an ML model of a learned potential gives melt-quenched amorphous SiO$_{2}$-Al$_{2}$O$_{3}$-Ta$_{2}$O$_{5}$-Sc$_{2}$O$_{3}$ (molar ratio 63:21.2:8.9:6.8) a ρ$_{mass}$ of 3.2 g/cm^3.

an ML model of a learned potential gives melt-quenched amorphous S$_{53}$Ge$_{25}$Ga$_{22}$ a ρ$_{mass}$ of 3.5 g/cm^3.